Learned estimates of DFT results for materials that may not exist (not calculations).

| formula | space group | system | theory | remark | result |
|---|---|---|---|---|---|
| Pa₄Na₃Ba₆O₁₉(110) | I4mm | - | ML-DFT (r2SCAN) | - | surface energy per unit area 0.78 J/m2 |
| NiBaO₂ | Cmcm | Cl-for-O substitution | ML-hybrid DFT (HSE06) | further charges may be stable | (1+/0) level relative to the valence band maximum 1.17 eV |
| film of Au₃Cu on GaN (0001) | - | - | ML-r2SCAN with HSE06 band edges | this method failed a lab check | electron injection barrier 0.92 eV |
| SrCa₂Si₇Ag₇Te₁₇ | Pmc2₁ | pair of Ag_Si and Si_Ag antisite defects, charge: 0 | ML-r2SCAN+rVV10 | - | site-exchange energy for two neighboring atoms 0.90 eV |
| amorphous HfO₂/W₃Sb interface | - | - | ML-DFT (r2SCAN) | a learned potential made the glass; this method failed a lab check | metal gate effective work function 4.30 eV |
| amorphous Zr21Ba3Te76 | - | - | ML-r2SCAN with HSE06's shift | a learned potential made the glass; this method failed a lab check | predicted optical band gap (Tauc) 0.96 eV |
| CaBrHf | R-3m | - | ML-r2SCAN+rVV10 | without LO-TO splitting | highest phonon wavenumber at q = 0 (without LO–TO splitting) 211 cm-1 |
| ScMoSbO6 | P21212 | Mo and Sb on each other's sites, charge: 0 | ML-DFT (r2SCAN) | - | site-exchange energy for two neighboring atoms 2.37 eV |
| In6WO12 | R-3 | - | ML-DFT (r2SCAN) | - | high-frequency dielectric constant 4.75 |
| tetragonal CoPt (001)/hexagonal PtSn (101̄0) stack | - | - | ML-r2SCAN+rVV10 | this method failed a lab check | work of interfacial separation 2.78 J/m2 |
| AlZnPd₂Sr | I4̄m2 | - | ML-DFT (r2SCAN) | - | ωp 5.74 eV |
| RuB₃₁N₃₂ | Imm2 | - | ML-hybrid DFT (HSE06) | - | predicted band gap 2.26 eV |
| Ni(001) on TaN-ended Ta2N(10−11) (ε-Fe2N structure) | - | - | ML-r2SCAN+rVV10 | this method failed a lab check | work of separation (WoS) 3.62 J/m2 |
| monolayer HfSe2 on Sn(101) | - | - | ML-r2SCAN+rVV10 | - | unrelaxed W_sep 0.39 J/m2 |
| orthorhombic antiperovskite Ca₃GeO | Pnma | Ir-for-Ca substitution | an ML model of the study of a defect (r2SCAN+rVV10, against HSE06's band edges) | further charges may be stable | defect formation energy E_f (EF at midgap, most favorable chemical potentials) 2.92 eV |
| a-SiO₂–Al₂O₃–CaO (60.5 mol% SiO₂, 16.3 mol% Al₂O₃, 23.3 mol% CaO) | - | - | ML-DFT (r2SCAN) | a learned potential made the glass | static k value 6.58 |
| FeCoS2O | P2 | - | ML-HSE06 with spin-orbit coupling where it matters, over all directions | - | average electron effective mass 1.61 m0 |
| Ga₂Ca₄O₇(100) | P2₁/c | - | ML-DFT (r2SCAN) | - | ionization potential (IP) 4.92 eV |
| TbNa₃I₆ | P1̄ | - | ML-DFT (r2SCAN) | - | average electron effective mass 2.19 m0 |
| hexagonal Re (101̄0)/monoclinic Y₂SiO₅ (201̄) | - | - | ML-r2SCAN+rVV10 with HSE06 band edges | this method failed a lab check | electron injection barrier 2.35 eV |
| Re₂W₃Ta₂Sc₂ | I4/mmm | - | ML-DFT (r2SCAN) | - | shear modulus 89 GPa |
| monolayer GeS on Re(0001) | - | - | ML-r2SCAN+rVV10 with HSE06 band edges | this method failed a lab check | electron injection barrier 0.96 eV |
| amorphous Y0.6Al0.4S1.09N0.27 on monolayer WSe2 | - | - | ML-r2SCAN with hybrid band edges | a learned potential made the glass; this method failed a lab check | CBO (insulator − the semiconductor) 1.48 eV |
| Co₃Ge | Fm3̄m | - | ML-DFT (r2SCAN) | - | bulk modulus 202 GPa |